Learned estimates of DFT results for materials that may not exist (not first-principles results):

SiO2/HfO2 (amorphous, oxide dipole layer with In/Sr = 50/50) / ML-DFT (r2SCAN) (remark: a learned potential made the glass; this method failed a lab check; the HfO2 is largely crystalline) / threshold voltage shift: -0.776 V
Mo4Np4Sr3K5O24 (space group C2) / ML-DFT (r2SCAN) / bulk modulus K: 144 GPa
amorphous Y32Se68 / ML-r2SCAN+rVV10 (remark: a learned potential made the glass) / density: 5.14 g/cm3
HfAl2BaO6 (space group P1) / ML-hybrid DFT (HSE06) / predicted bandgap energy: 6.02 eV
C2H3LaO5 (space group I-42d) / ML-r2SCAN+rVV10 / hole effective mass: 4.5 m₀
Mn3V3Ge2 (space group R32) / ML-DFT (r2SCAN) / ħω_p: 2.96 eV
Al3LaO6 (space group Ia-3) / ML-DFT (r2SCAN) / hole effective mass: 2.67 m₀
fcc Rh, dilute Si solute / ML-DFT (r2SCAN) / impurity solution energy relative to its pure element: -1.57 eV
ZrPt9Sb2 (space group P4/mmm), (001) surface / ML-DFT (r2SCAN) / work function: 4.66 eV
Ni3ZnMg3SrO8 (100) (space group P2_1) / ML-DFT (r2SCAN) / E_surf: 0.99 J m⁻²
nickel containing dissolved yttrium at 700 kelvin / ML-DFT (r2SCAN) / Gibbs free energy of grain boundary segregation: -1.68 eV
SrTl3K3I8 (space group R-3m) / ML-r2SCAN+rVV10 / average electron effective mass: 0.57 m₀